Estimates from a network trained on simulations for materials that may not exist (not first-principles results)

[ML-r2SCAN+rVV10] amorphous Hf36Si28Zr24Al12 oxide (remark: a learned potential made the glass): Young's modulus (Y) = 115 GPa
[ML-r2SCAN+rVV10 with HSE06 band edges] single-layer MoSe₂/NiTe₂ interface (remark: this method failed a lab check): n-type Schottky barrier = 0.80 eV
[an ML model of a dielectric-dependent hybrid + SOC] β-Al₁.₂₅In₀.₂₅Ga₀.₅O₃/β-(AlₓGa₁₋ₓ)₂O₃ (x = 0.25), pseudomorphic on β-Al₁.₂₅Ga₀.₇₅O₃(2̄01) (remark: this method failed a lab check): band offset CBM(β-Al₀.₅Ga₁.₅O₃) − CBM(β-Al₁.₂₅In₀.₂₅Ga₀.₅O₃) = -0.37 eV
[ML-r2SCAN with HSE06 band edges] orthorhombic AgCuS (silver copper sulfide) (space group #62), chlorine-on-sulfur substitution, under the most favorable growth conditions for the defect (remark: further charges may be stable): ΔH_f (E_F = E_VBM + E_g/2) = 1.30 eV
[ML-r2SCAN+rVV10 with HSE06 band edges] P-3m1 Ta2C(0001) on Cmcm InPO4(112) (remark: this method failed a lab check): n-type Schottky barrier = 0.93 eV
[ML-r2SCAN and HSE06] triclinic ErO₉PtTaW (space group #2): clamped-ion dielectric permittivity ε(∞) = 5.05
[ML-r2SCAN+rVV10] amorphous Zr96La4 oxynitride with 19% N (remark: a learned potential made the glass): ΔE_form = -3.26 eV per atom
[ML-r2SCAN meta-GGA] Y₃Tl gate on a-SiO₂ (remark: a learned potential made the glass; this method failed a lab check): metal gate effective work function = 3.32 eV